Calculated results with some random noise added

Within approximate HSE06, a nearest-neighbor pair of Mg at a Si site and a Cl atom occupying a C site in 4H-SiC is found to have a pair binding energy at total charge 0 of 3.47 eV.
Sn at a Si site beside substitutional P on the Si sublattice in α-quartz SiO2 [P3221] was studied in approximate HSE06, where its energy gain upon P_Si(+1) + Sn_Si(0) → P_Si–Sn_Si(+1) equals 0.35 eV.
Within approximate HSE06, a complex of In on the Si site and a Pt atom occupying a Si site in silicon is found to have a defect-pair binding energy for In_Si(-1) + Pt_Si(0) → In_Si–Pt_Si(-1) of 0.75 eV.
Within approximate HSE06, Na on Ca's site next to Y on Ca's site in fluorite CaF2 (remark: the host may rearrange around Na_Ca–Y_Ca(-2); the host may rearrange around Y_Ca(-1)) is found to have a binding energy of the pair in charge state -2 of -0.63 eV.
Within approximate HSE06, the As_Te-V_Cd complex in zinc-blende CdTe (remark: As_Te–v_Cd(+2) can rearrange into a lower defect; As_Te–v_Cd can rearrange into a lower defect; the host may rearrange around As_Te(+1)) is found to have an association energy for As_Te(+1) + v_Cd(0) + h⁺ → As_Te–v_Cd(+2) of 2.15 eV.
The first-neighbour pair formed by the B-on-Ga substitution and B at a site normally held by Ga in wurtzite GaN was studied in approximate HSE06, where its binding energy (attraction positive) for B_Ga(0) + B_Ga(0) → B_Ga–B_Ga(0) equals -0.22 eV.
A complex of a La_Hf substitution and a H interstitial in polar orthorhombic HfO2 was studied in approximate HSE06, where its binding energy of the 0 complex equals -0.05 eV.
Substitutional W on the Hf site in the first coordination shell of interstitial H in Hf0.5Zr0.5O2 in hafnia's polar orthorhombic form, with Hf and Zr in alternate (001) planes was studied in approximate HSE06, where its binding energy (positive if they attract) (W_Hf(+1) + H_i(+1) → W_Hf–H_i(+2)) equals -0.18 eV.
Sn substituting for Ga next to a missing Ga atom in β-Ga2O3 was studied in approximate HSE06 (remark: Sn_Ga–v_Ga(+2) can rearrange into a lower defect; the host may rearrange around Sn_Ga–v_Ga(+2); Sn_Ga–v_Ga can rearrange into a lower defect; v_Ga(+1) can rearrange into a lower defect; the host may rearrange around v_Ga(+1); v_Ga can rearrange into a lower defect), where its binding energy (positive if they attract) (Sn_Ga(+1) + v_Ga(+1) → Sn_Ga–v_Ga(+2)) equals 1.08 eV.
A complex of substitutional Cl on the Se sublattice and Cl on the Se site in 2H-WSe2 was studied in approximate HSE06, where its binding energy with the Fermi level at the conduction band's bottom equals 0.7 eV.
A single O vacancy directly beside a vacancy left by a missing Ti atom in rutile TiO2 [P42/mnm] was studied in approximate HSE06 (remark: sensitive to the host's soft mode; the host may rearrange around v_O–v_Ti(+2); a lower state of v_O–v_Ti(+2) may be missing; the host may rearrange around v_Ti(0)), where its fixed-charge binding energy (q = +2) equals -0.15 eV.
Within approximate HSE06, a H_i interstitial beside sodium substituting for copper in cuprite Cu2O is found to have a binding energy when E_F lies at the valence band's top of 0.59 eV.